Estimates for ideal, clean interfaces

* Fm-3m Al(110) on Fm-3m Ac(100): ML-estimated r2SCAN+rVV10 interface separation energy 2.14 J/m2
* hexagonal SrPd5(0001)/hexagonal PrBr3(11-20): ML-estimated r2SCAN+rVV10 (remark: this method failed a lab check: work of separation) interface separation energy 0.67 J/m2
* orthorhombic YSi(111)/orthorhombic SnS(100): ML-estimated r2SCAN+rVV10 (remark: this method failed a lab check: work of separation) interface separation energy 0.81 J/m2
* monoclinic Nb6C5(11-1)/monoclinic Zn2V2O7(110): ML-estimated r2SCAN+rVV10 (remark: this method failed a lab check: work of separation) interface separation energy 2.41 J/m2
* tetragonal TiAl3(001)/cubic YB12(100): ML-estimated r2SCAN+rVV10 interface separation energy 4.68 J/m2
* bcc Na(110)/rhombohedral CuAlO2(01-12): ML-estimated r2SCAN+rVV10 (remark: this method failed a lab check: work of separation) interface separation energy 0.7 J/m2
* hexagonal Co(10-11)/hexagonal HfB2(10-11): ML-estimated r2SCAN+rVV10 interface separation energy 3.95 J/m2
* F-43m NiMnSb(110) on Cmcm NbB(010): ML-estimated r2SCAN+rVV10 interface separation energy 3.5 J/m2
* orthorhombic Nb5B6(010)/cubic KBr(100): ML-estimated r2SCAN+rVV10 (remark: this method failed a lab check: work of separation) interface separation energy 0.52 J/m2
* cubic BaO(100)/cubic SrO(100): ML-estimated r2SCAN+rVV10 interface separation energy 0.55 J/m2
* cubic CoAl(111)/AlB2-type YSi2(11-20): ML-estimated r2SCAN+rVV10 interface separation energy 4.12 J/m2
* tetragonal Ta3B2(100)/cubic Mo3Ge(100): ML-estimated r2SCAN+rVV10 interface separation energy 4.86 J/m2